Rough figures, taken from calculations and perturbed at random

[approximate HSE06] monoclinic HfO2, nearest-neighbour pair of the F interstitial and the Sn-on-Hf substitution (remark: Sn_Hf–F_i(+1) can rearrange into a lower defect; Sn_Hf–F_i(+1) is lower with its parts further apart; Sn_Hf–F_i can rearrange into a lower defect): +1/0 thermodynamic level (from VBM) = 0.39 eV
[approximate HSE06] corundum (Al2O3), first-neighbour pair formed by substitutional C on the Al site and Mg on the Al sublattice: transition level above valence band (0/-1) = 4.7 eV
[approximate HSE06] silicon, Zn_Si-C_i pair (remark: Zn_Si–C_i(+1) can rearrange into a lower defect; Zn_Si–C_i(+1) has rearranged away from the named sites; the host may rearrange around Zn_Si–C_i(+1); Zn_Si–C_i(0) can rearrange into a lower defect; Zn_Si–C_i(0) has rearranged away from the named sites; the host may rearrange around Zn_Si–C_i(0); Zn_Si–C_i can rearrange into a lower defect): thermodynamic +1/0 level above the valence band = 0.72 eV